Surrogate-model predictions

ML-predicted r2SCAN+rVV10 predicts that hexagonal Hf5Si3 (10-10) grown on fluorite-type NiSi2 (110) has a work of separation of 3.69 J/m².
ML-predicted r2SCAN+rVV10 gives tetragonal Sr2TiO4 (001) grown on cubic Si (111) a work of separation of 1.57 J/m².